These calculated values have been blurred a little, so none is exact

crystal	symmetry	case	method	pairing energy (Mg<sub>Hf</sub><sup>2-</sup> + H<sub>i</sub><sup>1-</sup> ⇌ (Mg<sub>Hf</sub>-H<sub>i</sub>)<sup>3-</sup>, positive if bound) [eV]
monoclinic hafnia	P2<sub>1</sub>/c	H at an interstitial site complexed with Mg replacing Hf	approximate HSE	-0.68